Estimated by a model fitted to DFT

film of tetragonal PtS(112) on orthorhombic RuAl2(101); estimated r2SCAN+rVV10; interfacial work of separation: 2.7 J/m²
film of tetragonal Ti5Si4(101) on hexagonal AlB2(10-12); estimated r2SCAN+rVV10; interfacial work of separation: 3.4 J/m²
film of tetragonal ZrH2(112) on hexagonal Pd2Si(10-10); estimated r2SCAN+rVV10; interfacial work of separation: 2.7 J/m²
Imm2 Cu2GeTe3(101) on I-4 Ni3P(110); estimated r2SCAN+rVV10; interfacial work of separation: 1.6 J/m²
film of cubic Ti3InN(111) on hexagonal Ti3SiC2(0001); estimated r2SCAN+rVV10; interfacial work of separation: 4.7 J/m²
film of orthorhombic Y4C5(110) on tetragonal Ti2N(111); estimated r2SCAN+rVV10; interfacial work of separation: 2.9 J/m²
Pm-3m FeNi3(111) on Pm-3m NdZn(111); estimated r2SCAN+rVV10; interfacial work of separation: 3.4 J/m²
C2/c CaAl4O7(100) on I-42d CuAlTe2(001); estimated r2SCAN+rVV10; interfacial work of separation: 0.5 J/m²
film of tetragonal FePd(101) on cubic Nb3Pt(111); estimated r2SCAN+rVV10; interfacial work of separation: 3.7 J/m²
Pm-3m VIr3(100) on Fm-3m HgF2(110); estimated r2SCAN+rVV10 (remark: this method failed a lab check: work of separation); interfacial work of separation: 3.4 J/m²
film of rhombohedral PdCoO2(01-12) on trigonal Ge3N4(10-10); estimated r2SCAN+rVV10 (remark: this method failed a lab check: work of separation); interfacial work of separation: 1.4 J/m²
film of cubic RuGe(100) on tetragonal Ca4Bi2O(001); estimated r2SCAN+rVV10; interfacial work of separation: 1.9 J/m²
Pmmn CuTe(001) on P63mc CdS(11-20); estimated r2SCAN+rVV10 (remark: this method failed a lab check: work of separation); interfacial work of separation: 0.2 J/m²
film of orthorhombic CaAg(001) on orthorhombic TaNi3(100); estimated r2SCAN+rVV10; interfacial work of separation: 2.5 J/m²
P63/mmc Na3Sb(10-10) on R-3 CaSnO3(0001); estimated r2SCAN+rVV10; interfacial work of separation: 1 J/m²
film of cubic Au(100) on trigonal BaMg2Bi2(10-11); estimated r2SCAN+rVV10 (remark: this method failed a lab check: work of separation); interfacial work of separation: 1.4 J/m²
Fm-3m InTe(111) on R-3c Ga2O3(10-11); estimated r2SCAN+rVV10 (remark: this method failed a lab check: work of separation); interfacial work of separation: 0.9 J/m²
film of cubic Si(110) on rhombohedral La4Ti3O12(01-12); estimated r2SCAN+rVV10; interfacial work of separation: 1.3 J/m²
film of cubic Co(100) on orthorhombic Pd3S(001); estimated r2SCAN+rVV10; interfacial work of separation: 3.2 J/m²
Zr(0001) on Ti-terminated Ti2AlN(0001); estimated r2SCAN+rVV10 (remark: this method has passed no lab check, and failed one on pairs that react); interfacial work of separation: 4.1 J/m²
film of TaN(10-10) (P-6m2) on monoclinic Y2GeO5(10-1); estimated r2SCAN+rVV10 (remark: this method failed a lab check: work of separation); interfacial work of separation: 1.1 J/m²
film of tetragonal Pd4Se(100) on cubic Ag(111); estimated r2SCAN+rVV10; interfacial work of separation: 2.9 J/m²
Ag(111) on Li3PO4(010) (lithiophosphate structure); estimated r2SCAN+rVV10 (remark: this method failed a lab check: a work of adhesion's change between two substrates); interfacial work of separation: 0.5 J/m²
film of cubic V3Si(110) on orthorhombic BiInO3(100); estimated r2SCAN+rVV10 (remark: this method failed a lab check: work of separation); interfacial work of separation: 3.4 J/m²